| Compound | Symmetry | Functional | Remark | Result |
|---|---|---|---|---|
| Co2 Mo1 | Cmcm | ML-DFT-r2SCAN | without LO-TO splitting | highest zone-center phonon frequency 279 cm⁻¹ |
| Ag1 As3 Ga1 Ru4 Sb3 | P21/c | ML-DFT-r2SCAN | - | shear modulus 86 GPa |
| Ba2 Ge1 Se4 | P21/m | ML-G0W0 with spin-orbit coupling | - | estimated band gap 3.0 eV |
| (001)-oriented C16H28N6O16U2 surface | P-1 | ML-r2SCAN+rVV10 | - | surface energy 0.2 J/m² |